Estimated by a model fitted to DFT

Formula; Space group; Case; Theory; Remark; Result
monoclinic ZrO2; P21/c; tantalum atom occupying a zirconium site next to a cobalt atom at an interstitial site; ML-predicted HSE06; shallow levels aren't counted; transition level above valence band (+3/+2) 2.42 eV
zinc-blende GaAs; -; complex of strontium substituting for gallium and a titanium atom occupying a gallium site; ML-HSE06; -; complex binding energy for total charge 0 0.47 eV
β-Si3N4; -; Si_i defect paired with O occupying one N site at nearest-neighbour distance; ML-HSE06; shallow levels aren't counted; energy of the -1/-2 transition below the conduction band bottom 0.55 eV
InGaZnO4; P2/m; Be replacing a Ga atom next to Zr in place of one In atom, an ordered alloy; ML-estimated HSE06; -; binding energy (positive if they attract) (between neutral defects) 2.6 eV
w-AlN; -; Fe_Al-V_N complex; ML-HSE06; shallow levels aren't counted; ε(+1/0) referenced to the valence band edge 2.17 eV
cubic In2O3; -; Ga on the In site beside Cd replacing an In atom; ML-HSE06; shallow levels aren't counted; ε(+1/0) above the valence band maximum 0.45 eV
zinc-blende CdTe; F-43m; F on Te's site next to I on Te's site; estimated HSE06; -; binding energy (positive if they attract) (F_Te(-1) + I_Te(+1) → F_Te–I_Te(0)) 0.62 eV
SiC; P63mc; Ni interstitial in charge state +2, 4H; ML-predicted HSE06; -; migration barrier 2.27 eV
α-quartz SiO2; -; nearest-neighbor pair of a C atom at an interstitial site and Ga substituting for O; ML-predicted HSE06; shallow levels aren't counted; thermodynamic charge transition level (-1/-3) from the valence band 7.02 eV
zinc-blende GaP; F-43m; Si-on-Ga substitution and F occupying one P site side by side; surrogate HSE06; -; binding energy (positive if they attract) (Fermi level at mid-gap) 0.52 eV
wurtzite BeO; -; C on Be's site next to interstitial Cu; estimated HSE06; -; binding energy (positive if they attract) (between neutral defects) 3.17 eV
β-Ga2O3; -; interstitial vanadium atom adjacent to a vacancy on the O sublattice; ML-HSE06; -; binding energy (V_O[0] + vanadium_i[0] → (V_O–vanadium_i)[0], positive = bound) 0.69 eV
cubic CaF2; -; first-neighbour pair formed by an extra H atom between lattice sites and a single Ga atom replacing Ca; surrogate HSE06; shallow levels aren't counted; 0/-2 charge-state transition energy above the VBM 8.24 eV
polar orthorhombic HfO2; -; Se_O-V_O complex; ML-predicted HSE06; -; binding energy (positive if they attract) (Fermi level at the conduction band's bottom) 0.98 eV
fluorite CeO2; -; B on Ce's site next to Mg on Ce's site; surrogate HSE06; shallow levels aren't counted; charge transition level (+2/+1) below the conduction band minimum 2.99 eV
bulk hexagonal BN; -; nearest-neighbor pair of an O_N substitution and chlorine on the nitrogen site; ML-estimated HSE06; -; energy released by the reaction Cl_N(+2) + O_N(+1) → Cl_N–O_N(+3) -1.92 eV
rock-salt MgO; -; nearest-neighbour configuration of C substituting for O and a single Li atom replacing Mg; estimated HSE06; -; binding energy of the +3 complex 2.82 eV
zincite (ZnO); -; single Br atom replacing O in the first coordination shell of a single Ta atom replacing Zn; estimated HSE06; -; binding energy (attraction positive) for Br_O(+1) + Ta_Zn(+2) → Br_O–Ta_Zn(+3) -1.14 eV
SiGe, ordered as zinc blende (the real alloy is random); -; complex of an arsenic atom occupying a silicon site and a Pd_Si substitution; surrogate HSE06; -; binding energy (positive if they attract) (As_Si(+1) + Pd_Si(-1) → As_Si–Pd_Si(0)) 0.33 eV
wurtzite GaN; -; Ba occupying one Ga site in the first coordination shell of a single Mo atom replacing Ga; estimated HSE06; shallow levels aren't counted; E(0/-1) − E_VBM 2.98 eV
tetragonal SrTiO3; I4/mcm; W on Sr's site next to interstitial H; surrogate HSE06; shallow levels aren't counted; +3/+2 charge-state transition energy above the VBM 2.94 eV
C; Fd-3m; As_C substitution next to Ga replacing a C atom; estimated HSE06; shallow levels aren't counted; E_C − ε(+1/0) 4.37 eV
alpha-Al2O3; R-3c; Ca on Al's site next to Hf on Al's site; ML-estimated HSE06; -; pair binding energy at total charge +2 0.07 eV
Ge; -; +1 state of Co on the Ge site paired with a Ge vacancy, diamond-cubic; ML-r2SCAN; -; migration energy 0.96 eV
bulk 2H-MoS2; -; nearest-neighbor pair of a Cu interstitial and a Re_Mo substitution; estimated HSE06; -; defect-pair binding energy for Re_Mo(+1) + Cu_i(+1) → Re_Mo–Cu_i(+2) -0.39 eV
2H-WSe2; P63/mmc; Ti atom occupying a W site paired with the W vacancy; ML-estimated HSE06; -; binding energy for E_F pinned at the conduction band's bottom -0.72 eV
HfSiO4; -; P_O + V_O complex with charge -1, zircon-type; ML-estimated r2SCAN; -; long-range migration barrier 3.9 eV
diamond cubic Si; -; Cl at a site normally held by Si in the first coordination shell of Au at a site normally held by Si; ML-estimated HSE06; shallow levels aren't counted; +2/+1 transition level relative to the CBM (downward) 0.74 eV
rutile SnO2; P42/mnm; complex of an Al_Sn substitution and Y replacing a Sn atom; surrogate HSE06; -; binding energy (positive if they attract) (between neutral defects) 0.95 eV
cuprite Cu2O; -; 1NN complex of substitutional In on the Cu site with the W-on-Cu substitution; estimated HSE06; shallow levels aren't counted; transition level above valence band (+2/+1) 0.64 eV
zinc-blende InP; -; one C atom in place of a host In atom and the Ni_i defect side by side; surrogate HSE06; shallow levels aren't counted; +2/+1 level relative to the VBM 0.06 eV
ZrSiO4; I41/amd; +3 state of the interstitial Ta atom, zircon-type; estimated r2SCAN; -; migration energy 0.63 eV